# Properties predicted by machine learning for known or invented materials (not simulated directly)

Task: estimate the ML-r2SCAN+rVV10 with HSE06 band edges result for the SrO-terminated SrTiO<sub>3</sub> (001) (cubic perovskite type)/CuZn (110) interface.
Answer: E<sub>c</sub> − E<sub>F</sub> at the interface 1.1 eV

Q: What does ML-r2SCAN+rVV10 with HSE06 band edges give for the SiO<sub>2</sub> (110) (rutile structure)/CoAl (110) interface?
A: The E<sub>c</sub> − E<sub>F</sub> at the interface is 3.6 eV.

Task: estimate the ML-r2SCAN+rVV10 with HSE06 band edges result for the Sr-terminated SrZrO<sub>3</sub> (101) (orthorhombic perovskite type)/Na (110) interface.
Answer: E<sub>c</sub> − E<sub>F</sub> at the interface 1.3 eV

Q: What does ML-r2SCAN+rVV10 with HSE06 band edges give for the SrHfO<sub>3</sub> (001) (orthorhombic perovskite type)/Cu (111) interface?
A: The E<sub>c</sub> − E<sub>F</sub> at the interface is 2.1 eV.

Task: estimate the ML-r2SCAN+rVV10 with HSE06 band edges result for Os(0001) on ZrO2(110) (polar orthorhombic hafnia structure).
Answer: E<sub>c</sub> − E<sub>F</sub> at the interface 2.4 eV

Q: What does ML-r2SCAN+rVV10 with HSE06 band edges give for the BaF<sub>2</sub> (111) (fluorite type)/TiN (001) interface?
A: The E<sub>c</sub> − E<sub>F</sub> at the interface is 1.7 eV.

Task: estimate the ML-r2SCAN+rVV10 with HSE06 band edges result for the NaCl (001) (rock salt type)/Sb (0001) interface.
Answer: E<sub>c</sub> − E<sub>F</sub> at the interface 3.5 eV

Task: estimate the ML-r2SCAN+rVV10 with HSE06 band edges result for Hf(0001) on YAlO3(010) (orthorhombic perovskite structure).
Answer: E<sub>c</sub> − E<sub>F</sub> at the interface 3.1 eV

Task: estimate the ML-r2SCAN+rVV10 with HSE06 band edges result for the Ta<sub>2</sub>O<sub>5</sub> (111) (B-type pentoxide type)/Pb (001) interface.
Answer: E<sub>c</sub> − E<sub>F</sub> at the interface 0.9 eV

Q: What does ML-r2SCAN+rVV10 with HSE06 band edges give for the NaTaO<sub>3</sub> (010) (orthorhombic perovskite type)/Pb (111) interface?
A: The E<sub>c</sub> − E<sub>F</sub> at the interface is 0.5 eV.

Q: What does ML-r2SCAN+rVV10 with HSE06 band edges give for Hf(0001) on GeO2(0001) (quartz structure)?
A: The E<sub>c</sub> − E<sub>F</sub> at the interface is 0.8 eV.

Q: What does ML-r2SCAN+rVV10 with HSE06 band edges give for the YF<sub>3</sub> (010) (β-YF3 type)/Bi (0001) interface?
A: The E<sub>c</sub> − E<sub>F</sub> at the interface is 3.7 eV.

Task: estimate the ML-r2SCAN+rVV10 with HSE06 band edges result for CuPd(110) on Sc2O3(110) (bixbyite structure).
Answer: E<sub>c</sub> − E<sub>F</sub> at the interface 2.7 eV

Task: estimate the ML-r2SCAN+rVV10 with HSE06 band edges result for the Ta<sub>3</sub>N<sub>5</sub> (110) (pseudobrookite type)/Rh (001) interface.
Answer: E<sub>c</sub> − E<sub>F</sub> at the interface 0.8 eV

Task: estimate the ML-r2SCAN+rVV10 with HSE06 band edges result for the SrHfO<sub>3</sub> (001) (orthorhombic perovskite type)/Rh (001) interface.
Answer: E<sub>c</sub> − E<sub>F</sub> at the interface 2.4 eV

Q: What does ML-r2SCAN+rVV10 with HSE06 band edges give for V(110) on CaZrO3(001) (orthorhombic perovskite structure)?
A: The E<sub>c</sub> − E<sub>F</sub> at the interface is 0.9 eV.

Q: What does ML-r2SCAN+rVV10 with HSE06 band edges give for the Ca-terminated CaSnO<sub>3</sub> (010) (orthorhombic perovskite type)/Mo (110) interface?
A: The E<sub>c</sub> − E<sub>F</sub> at the interface is 0.1 eV.

Q: What does ML-r2SCAN+rVV10 with HSE06 band edges give for the LiTaO<sub>3</sub> (10−10) (lithium niobate type)/Pt (001) interface?
A: The E<sub>c</sub> − E<sub>F</sub> at the interface is 2.2 eV.

Q: What does ML-r2SCAN+rVV10 with HSE06 band edges give for the TiO<sub>2</sub> (110) (rutile structure)/Cu (111) interface?
A: The E<sub>c</sub> − E<sub>F</sub> at the interface is 0.5 eV.

Q: What does ML-r2SCAN+rVV10 with HSE06 band edges give for the CaO (110) (rock salt type)/Hf (0001) interface?
A: The E<sub>c</sub> − E<sub>F</sub> at the interface is 1.1 eV.

Q: What does ML-r2SCAN+rVV10 with HSE06 band edges give for the SiC (10−10) (4H structure)/Rh (111) interface?
A: The E<sub>c</sub> − E<sub>F</sub> at the interface is 1.9 eV.

Q: What does ML-r2SCAN+rVV10 with HSE06 band edges give for the HfSiO<sub>4</sub> (101) (zircon type)/Co (0001) interface?
A: The E<sub>c</sub> − E<sub>F</sub> at the interface is 3.7 eV.

Task: estimate the ML-r2SCAN+rVV10 with HSE06 band edges result for the AlF<sub>3</sub> (10−10) (rhombohedral trifluoride type)/Os (0001) interface.
Answer: E<sub>c</sub> − E<sub>F</sub> at the interface 3.0 eV

Q: What does ML-r2SCAN+rVV10 with HSE06 band edges give for the TiO<sub>2</sub> (100) (rutile structure)/CoAl (110) interface?
A: The E<sub>c</sub> − E<sub>F</sub> at the interface is 0.3 eV.

Q: What does ML-r2SCAN+rVV10 with HSE06 band edges give for the Sn-terminated SrSnO<sub>3</sub> (010) (orthorhombic perovskite type)/Rh (001) interface?
A: The E<sub>c</sub> − E<sub>F</sub> at the interface is 1.3 eV.

Q: What does ML-r2SCAN+rVV10 with HSE06 band edges give for the HfSiO<sub>4</sub> (100) (zircon type)/Ir (001) interface?
A: The E<sub>c</sub> − E<sub>F</sub> at the interface is 3.3 eV.

Task: estimate the ML-r2SCAN+rVV10 with HSE06 band edges result for Cu(111) on ZrO2(001) (tetragonal zirconia structure).
Answer: E<sub>c</sub> − E<sub>F</sub> at the interface 1.2 eV

Q: What does ML-r2SCAN+rVV10 with HSE06 band edges give for Cu(111) on NaF(001) (rock salt structure)?
A: The E<sub>c</sub> − E<sub>F</sub> at the interface is 4.3 eV.

Task: estimate the ML-r2SCAN+rVV10 with HSE06 band edges result for the MgGa<sub>2</sub>O<sub>4</sub> (001) (spinel type)/Pd (001) interface.
Answer: E<sub>c</sub> − E<sub>F</sub> at the interface 2.0 eV

Q: What does ML-r2SCAN+rVV10 with HSE06 band edges give for the Y<sub>2</sub>SiO<sub>5</sub> (−111) (X2 oxyorthosilicate type)/Pt (001) interface?
A: The E<sub>c</sub> − E<sub>F</sub> at the interface is 3.8 eV.

Q: What does ML-r2SCAN+rVV10 with HSE06 band edges give for the ZrO2-terminated BaZrO<sub>3</sub> (001) (cubic perovskite type)/W (110) interface?
A: The E<sub>c</sub> − E<sub>F</sub> at the interface is 1.2 eV.

Q: What does ML-r2SCAN+rVV10 with HSE06 band edges give for the LiNbO<sub>3</sub> (11−20) (lithium niobate type)/Cu (111) interface?
A: The E<sub>c</sub> − E<sub>F</sub> at the interface is 0.8 eV.